# Values estimated by a neural network for possibly hypothetical materials (not simulated directly)

* Ba<sub>4</sub>ZrC<sub>3</sub>O<sub>12</sub> (P1): ML-r2SCANh clamped-ion dielectric permittivity ε(∞) 3.1